The ML-estimated formation enthalpy of Ba$_{2}$F$_{3}$I (P-3m1) equals -3.5 eV atom⁻¹.